Estimates for ideal, clean interfaces

Q: What does surrogate r2SCAN+rVV10 give for a Bi (01-12) (R-3m)/MgTe (10-10) (P6_3mc) junction (remark: this method failed a lab check: work of separation)?
A: The work of separation is 0.36 J/m².

Q: What does surrogate r2SCAN+rVV10 give for a HoMg (100) (Pm-3m)/HoS (100) (Fm-3m) junction?
A: The work of separation is 1.71 J/m².

Q: What does surrogate r2SCAN+rVV10 give for a NiAs (10-11) (P6_3/mmc)/YCuO2 (10-10) (P6_3/mmc) junction (remark: this method failed a lab check: work of separation)?
A: The work of separation is 1.12 J/m².

Task: estimate the surrogate r2SCAN+rVV10 result for a V3B4 (001) (Immm)/Ru (10-10) (P6_3/mmc) junction.
Answer: work of separation 5.6 J/m²

Task: estimate the surrogate r2SCAN+rVV10 result for a DyH2 (110) (Fm-3m)/Ta (110) (Im-3m) junction.
Answer: work of separation 2.43 J/m²

Task: estimate the surrogate r2SCAN+rVV10 result for an InSb (110) (F-43m)/InS (100) (Pnnm) junction.
Answer: work of separation 0.33 J/m²

Task: estimate the surrogate r2SCAN+rVV10 result for Pm-3m PrCd(110) on P63/mmc LaSeF(10-10) (remark: this method failed a lab check: work of separation).
Answer: work of separation 0.92 J/m²

Q: What does surrogate r2SCAN+rVV10 give for a Ti3AlC2 (0001) (P6_3/mmc)/HfTe5 (010) (Cmcm) junction?
A: The work of separation is 2.24 J/m².

Task: estimate the surrogate r2SCAN+rVV10 result for a TaN (11-20) (P-62m)/SrCaGe (100) (Pnma) junction (remark: this method failed a lab check: work of separation).
Answer: work of separation 1.44 J/m²

Task: estimate the surrogate r2SCAN+rVV10 result for a Ba2HfS4 (110) (I4/mmm)/MoS2 (0001) (R3m) junction.
Answer: work of separation 0.22 J/m²

Task: estimate the surrogate r2SCAN+rVV10 result for Ir (111) on a Mo2N (100) (anti-anatase structure) substrate (remark: this method has passed no lab check, and failed one on pairs that react).
Answer: work of separation 4.23 J/m²

Q: What does surrogate r2SCAN+rVV10 give for a Pt3Si (10-1) (C2/m)/Ba2ZnO3 (001) (C2/c) junction (remark: this method failed a lab check: work of separation)?
A: The work of separation is 1.93 J/m².

Q: What does surrogate r2SCAN+rVV10 give for Pm-3m Ni3Si(111) on P6/mmm ScB2(10-11)?
A: The work of separation is 3.64 J/m².

Q: What does surrogate r2SCAN+rVV10 give for a Mo (100) (Im-3m)/RbSmS2 (0001) (R-3m) junction (remark: this method failed a lab check: work of separation)?
A: The work of separation is 0.34 J/m².

Q: What does surrogate r2SCAN+rVV10 give for an InSb (110) (F-43m)/LiC (101) (Immm) junction?
A: The work of separation is 0.26 J/m².

Task: estimate the surrogate r2SCAN+rVV10 result for a Ti3AlN (110) (Pm-3m)/BiInO3 (010) (Pna2_1) junction (remark: this method failed a lab check: work of separation).
Answer: work of separation 4.28 J/m²

Q: What does surrogate r2SCAN+rVV10 give for Li (110) on a Si2N2O (110) (sinoite structure) substrate (remark: this method failed its lab check)?
A: The work of separation is 2.36 J/m².

Q: What does surrogate r2SCAN+rVV10 give for a BeS (110) (F-43m)/CuI (110) (F-43m) junction?
A: The work of separation is 0.19 J/m².

Task: estimate the surrogate r2SCAN+rVV10 result for a HfC (100) (Fm-3m)/WSi2 (110) (I4/mmm) junction.
Answer: work of separation 2.84 J/m²

Task: estimate the surrogate r2SCAN+rVV10 result for P63/mmc Hf(10-10) on R-3m RbLuS2(10-11) (remark: this method failed a lab check: work of separation).
Answer: work of separation 1.14 J/m²

Q: What does surrogate r2SCAN+rVV10 give for Pnma GdScO3(001) on R-3m CaCN2(11-20)?
A: The work of separation is 1.55 J/m².

Q: What does surrogate r2SCAN+rVV10 give for a Pd (111) (Fm-3m)/RbAlF4 (001) (P4/mbm) junction (remark: this method failed a lab check: work of separation)?
A: The work of separation is 0.18 J/m².

Task: estimate the surrogate r2SCAN+rVV10 result for a TaB2 (10-12) (P6/mmm)/AgAlSe2 (101) (I-42d) junction (remark: this method failed a lab check: work of separation).
Answer: work of separation 2.15 J/m²

Task: estimate the surrogate r2SCAN+rVV10 result for a GdVO4 (100) (I4_1/amd)/ZrO2 (111) (Fm-3m) junction.
Answer: work of separation 1.21 J/m²

Q: What does surrogate r2SCAN+rVV10 give for a NdCd (110) (Pm-3m)/Ni2Si (100) (Pnma) junction?
A: The work of separation is 3.14 J/m².

Task: estimate the surrogate r2SCAN+rVV10 result for a PtSi (101) (Pnma)/Mg3BN3 (10-10) (P6_3/mmc) junction (remark: this method failed a lab check: work of separation).
Answer: work of separation 1.73 J/m²

Q: What does surrogate r2SCAN+rVV10 give for Pm-3m MgPd(100) on Fm-3m GdSb(100)?
A: The work of separation is 2.58 J/m².

Q: What does surrogate r2SCAN+rVV10 give for Fm-3m ScB12(110) on Pnma YAlO3(100) (remark: this method failed a lab check: work of separation)?
A: The work of separation is 2.42 J/m².

Task: estimate the surrogate r2SCAN+rVV10 result for I4/mcm CoSn2(110) on Ccce AuSn4(010).
Answer: work of separation 1.2 J/m²

Task: estimate the surrogate r2SCAN+rVV10 result for an In (101) (I4/mmm)/LiPd (10-11) (P-6m2) junction.
Answer: work of separation 1.92 J/m²

Task: estimate the surrogate r2SCAN+rVV10 result for a MoSi2 (101) (I4/mmm)/K2HgO2 (001) (I4/mmm) junction (remark: this method failed a lab check: work of separation).
Answer: work of separation 0.72 J/m²

Q: What does surrogate r2SCAN+rVV10 give for Pm-3m FeRh(110) on P63/mmc MoTe2(0001) (remark: this method failed a lab check: work of separation)?
A: The work of separation is 1.17 J/m².